According to ML-DFT (r2SCAN), amorphous Ge55W33Ti7Bi5 oxide (remark: a learned potential made the glass) has a low-frequency dielectric constant of 8.